Estimates, from a fitted model

Columns: ML-estimated zero-frequency dielectric constant; ML-estimated energy of formation [eV/atom]; ML-estimated compression modulus [GPa]; ML-estimated band gap [eV]
CaSi₂Fe₂Cu₃O₁₁ = 12.8 -2.10 151 2.23
Ce1.9In0.1MnCoO6 = 20.2 -2.84 159 1.31
ClCoO3 = 6.0 -0.54 48.3 4.35
Mn₀.₉₄Fe₀.₀₆O = 20.0 -1.97 147 3.61
NdEuPt₂O₇ = 14.6 -2.08 185 1.52
Ca₀.₈Ba₀.₂MnO₃ (space group No. 62) = 36.9 -2.57 166 1.50
Ti₀.₅₃MnSn₀.₄₇O₃ = 24.1 -2.42 164 2.22
GdZrSbO₆ = 17.5 -3.02 154 4.39
TaIn₃Ag₁₀S₁₂ = 9.7 -0.43 41.4 1.87
Lu₂SeS₂ (space group No. 139) = 13.2 -2.23 63 2.79
Na₂(SO₂)₃(Nb₂O₇)₂ = 20.3 -2.24 48.8 3.47
RbLaCl₂O₅ = 7.0 -1.41 31.0 5.86
V4SiRuO10 = 14.3 -2.43 174 0.72
Ba6LiReSn2S14 = 12.7 -1.59 39.5 1.45
Ba₂Na₂TeS₄O₂ = 10.9 -1.58 31.1 2.50
Ba₅V₂Ta₂O₁₅ = 16.8 -3.18 77 3.36